Estimates, from a fitted model

For each compound: ML-estimated atomic volume [Å³ per atom]; ML-estimated formation enthalpy per atom [eV/atom]; ML-estimated thermal conductivity [W/(m K)]
AgNdMgTe₃ (Cmcm, No. 63), 29.1 -1.07 0.83
V₂Rb₃Te₁₁, 35.3 -0.55 0.63
CsAlBV₂HO₉, 13.27 -2.53 2.23
Pb₃Ta, 25.2 0.11 7.1
HgCdGdCsS₄, 27.4 -1.29 0.69
Ca4Ba6Si6I2O21, 16.61 -3.29 1.54
GaICl₂, 33.3 -1.11 1.29
Ga₂Yb₅O₆, 14.84 -2.85 1.90
WMnMg₂O₆, 10.86 -2.59 3.25
Cs₃SmTa₂O₈, 19.50 -2.95 1.05
PtPrC₂, 15.03 -0.47 9.6
SrSi6Ag7, 18.00 -0.06 25.7
SrFeSb₀.₂Ti₁.₈O₆ (P4₂/nmc, No. 137), 11.24 -2.91 2.44
Bi₆Sb₂₃, 31.5 -0.04 7.7
Co₃GaGeSeS, 14.69 -0.44 2.57
TbSiBS₅, 19.53 -1.25 1.59
La₃Ca₂CCl₃, 27.0 -1.54 6.8
LiSi5N7, 10.38 -1.25 16.1
LaRb₃N₁₈, 17.36 0.04 1.46
H₂V₃Te₂O₄F₆, 14.36 -2.06 1.16
Cu₃LiC₂O₇F₃, 11.16 -1.46 2.08
Pd₄Ga₄Eu₃, 20.7 -0.83 15.1
Al₃LaO₁₀Sr₄, 14.49 -3.41 1.48
NaAg2RhF6, 13.40 -1.78 0.79
Co₃In₄HoO₁₂, 11.09 -1.92 2.98
Bi₃NaAs₂S₂, 26.5 -0.33 0.81
Ag₂TlNdSe₃ (Pnma, No. 62), 25.4 -0.91 0.407
CuMgC₂O₆, 9.43 -1.79 5.4
Cd₂LuLaSe₂O₂, 20.2 -2.21 1.67
In₀.₈₅Al₀.₁₅Sb, 33.3 -0.17 4.61
Ba2Sr2DyCu3O8, 14.50 -2.43 2.04
MgRuV, 15.39 -0.18 14.9